Estimates for ideal, clean interfaces

BaAl2O4(0001) with a Sb2Te3(0001) overlayer | surrogate r²SCAN+rVV10 | work of separation: 0.42 J/m²
InGaO3(0001) with a Mg2GeO4(111) overlayer | surrogate r²SCAN+rVV10 | work of separation: 2.71 J/m²
Rb2SnCl6(100) with a ZrSi2(001) overlayer | surrogate r²SCAN+rVV10 (remark: this method failed a lab check: work of separation) | work of separation: 0.45 J/m²
ScNi2(111) with a Ti5Al2C3(0001) overlayer | surrogate r²SCAN+rVV10 | work of separation: 4.49 J/m²